a-MgAlLaON (22.3 at.% Mg, 20.4 at.% Al, 5.8 at.% La, 30.9 at.% O and 20.6 at.% N) / ML-HSE06 (remark: a learned potential made the glass) / estimated band gap E_g including band-tail states 3.3 eV
GaS [P63/mmc], C on S's site / ML-r²SCAN+rVV10 with HSE06 band edges (remark: further charges may be stable) / acceptor level (0/-1) above E_v 0.9 eV
Sb(0001) on Sn-ended SrSnO3(010) (orthorhombic perovskite structure) / ML-r²SCAN+rVV10 (remark: this method failed a lab check) / work of separation 0.6 J/m²
Al4Ga4Ca3 [Immm], (110) surface / ML-r2SCAN / vacuum work function 3.3 eV
ScP3H25C16N2Cl5 [P-1] / ML-r²SCAN+rVV10 / conduction-band effective mass 13 m_e
laurionite-type BaOHCl, N_O defect / ML-HSE06 (remark: further charges may be stable) / donor level (+1/0) above E_v 2.6 eV
Mg7Be8NbAs16 [I-4], (110) surface / ML-r2SCAN / E_surf 0.6 J/m²
NbK2O3F [I4mm] / ML-r2SCAN / conduction-band effective mass 0.5 m_e
Ga4IrO8 [C2/m], (20-1) surface / ML-r2SCAN / E_surf 0.9 J/m²
PaO2Cl [P4/n] / ML-r2SCAN / shear modulus G 38 GPa
AgCu2O10S2 [C2/m] / ML-r2SCAN / incompressibility 34 GPa
ZnSe/AlAs heterojunction on a (001) InP substrate / ML-HSE06 + SOC (remark: this method failed a lab check) / VBO (ZnSe − AlAs) -0.4 eV
amorphous aluminum silicon phosphorus oxide (Al0.58Si0.31P0.11O1.765) / ML-r2SCAN (remark: a learned potential made the glass) / ε_s 5.9
Y2Ca3Sb4 [Pc] / ML-r²SCAN+rVV10 / incompressibility 49 GPa
Ca3Sc2O [R-3m], (0001) surface / ML-r2SCAN / vacuum work function 3.3 eV
Cd4Na2S3 [C2/m], Cd_i defect, optimal growth conditions for forming the defect / ML-r²SCAN with HSE06 band edges (remark: further charges may be stable) / defect formation energy E^f for a mid-gap Fermi level 0.8 eV